ML estimates for known or invented materials

ML-DFT (r2SCAN) run on Pt2La2Ca (P4/mbm) finished: Im ε_inter at ħω = 5 eV = 7.45
ML-DFT (r2SCAN) run on ZnAu2Co3 (P4/mmm) finished: Im ε_inter at ħω = 5 eV = 6.44